Machine-learning estimates, not calculations

When interstitial Be next to interstitial N in monoclinic HfO2 (P21/c) is calculated with ML-predicted HSE06, the pair binding energy (isolated defects minus complex) for Fermi level at the host's own trapped hole's level is -0.83 eV.

When the N_O–S_O complex in theta-Al2O3 (C2/m) is calculated with ML-HSE06, the pair binding energy (isolated defects minus complex) for neutral pair from neutral constituents is 0.29 eV.